Task: estimate the ML-r²SCAN result for Ca2Ir2Zn15 (space group R-3m, No. 166).
Answer: absorption of a small sphere in water (700 to 1350 nm) 3.2 μm²/μm³

Q: What does ML-r²SCAN give for CaRh4Mn (space group P6/mmm, No. 191)?
A: The states at Fermi level is 0.9 per eV per atom.